Compound; Symmetry; Method; Debye temperature of the mean phonon frequency [K]
Ta7Cr6; R-3m, rhombohedral; ML-r²SCAN; 344
LiSc(CN2)2; I-42d, tetragonal; ML-r²SCAN; 1111
GaCu3Ir3O9; C2/m, monoclinic; ML-r²SCAN; 695
AlFe3GeMo3O17; P212121, orthorhombic; ML-r2SCAN+U; 764